Learned estimates of DFT results for real and hypothetical materials.

At the ML-r²SCAN+rVV10 level, amorphous lanthanum-nitrogen-hydrogen (80 at.% La, 6 at.% N and 14 at.% H, mass density 2.004 g cm⁻³) (remark: a learned potential made the glass) shows a formation energy of -0.2 eV atom⁻¹. According to ML-r2SCAN meta-GGA, AgZr15O32 (space group P1) has a CBM effective mass of 12 mₑ.